Machine-learning estimates for real and hypothetical materials (not simulated directly)

Within ML-r2SCAN+rVV10, intermetallic MoIrSn2 (space group Pnnm) is found to have a states at Fermi level of 0.554 per eV per atom.

Within ML-r2SCAN, CaCo8Ge3 (calcium cobalt germanide) (space group R3m) is found to have a states at Fermi level of 0.77 per eV per atom.

Within ML-r2SCAN+rVV10, Sr3GeAs (space group P21/m) is found to have a states at Fermi level of 0.175 per eV per atom.

Within ML-PBEsol, Na2TlW2Mo2O12 (space group P42/nnm) is found to have a states at Fermi level of 0.183 per eV per atom.